Learned estimates of DFT results for known or invented materials.

PtS2(0001)/Sb2S3(100)
functional: ML-r2SCAN+rVV10
remark: this method failed a lab check
separation work: 0.24 J/m²

P63mc CdS(11-20) on Cmc21 Gd3GaO6(110)
functional: ML-r2SCAN+rVV10
remark: this method failed a lab check
separation work: 0.76 J/m²

Fm-3m Th(111) on I4/mcm Nb5Si3(101)
functional: ML-r2SCAN+rVV10
remark: this method failed a lab check
separation work: 3.26 J/m²

YCuS2(100)/Hf(0001)
functional: ML-r2SCAN+rVV10
remark: this method failed a lab check
separation work: 2.30 J/m²

Cmcm NiB(111) on Ibam SiS2(010), fit 2
functional: ML-r2SCAN+rVV10
remark: this method failed a lab check
separation work: 0.35 J/m²

Lu(0001)/Ca2Pt3O8(0001)
functional: ML-r2SCAN+rVV10
remark: this method failed a lab check
separation work: 6.43 J/m²

P-62m SrP(10-10) on F-43m BeTe(110)
functional: ML-r2SCAN+rVV10
remark: this method failed a lab check
separation work: 1.00 J/m²

P-4m2 InGaAs2(112) [zincblende (110)] on Pca21 PtGeSe(010), fit 2
functional: ML-r2SCAN+rVV10
remark: this method failed a lab check
separation work: 0.87 J/m²

P21 HfZrO4(001) [ferroelectric hafnia (100)] on Fm-3m MgO(100), fit 2
functional: ML-r2SCAN+rVV10
remark: this method failed a lab check
separation work: 1.45 J/m²

A15 W(110)/RbNdSe2(0001)
functional: ML-r2SCAN+rVV10
remark: this method failed a lab check
separation work: 0.36 J/m²

Al(100)/polar orthorhombic ZrO2(100)
functional: ML-r2SCAN+rVV10
remark: this method failed a lab check
separation work: 1.32 J/m²

P42/nmc Nb4O5(100) on Fd-3m Si(100)
functional: ML-r2SCAN+rVV10
remark: this method failed a lab check
separation work: 2.99 J/m²